Learned estimates of DFT results (not first-principles results):

Formula & Space group & Method & Remark & Result \\
\hline
1L HfSe₂/Pt(100) & - & ML-r2SCAN+rVV10 with HSE06 band edges & this method failed a lab check & n-type Schottky barrier 0.49 eV \\
SrMg₆Cd₂S₆O₃ & P2, no. 3 & ML-r2SCAN+rVV10 & without LO-TO splitting & ω_max(Γ) 592 cm-1 \\